Surrogate-model predictions

Within ML-predicted HSE06, In in place of one Sn atom paired with substitutional P on the O sublattice in α-SnO in P4/nmm (remark: shallow levels aren't counted) is found to have a transition level above valence band (-1/-2) of 0.48 eV.
Within estimated HSE06, one Be atom in an interstitial position adjacent to Sc occupying one Al site in corundum (Al2O3) (remark: shallow levels aren't counted) is found to have a 0/-1 level, VBM-referenced of 7.54 eV.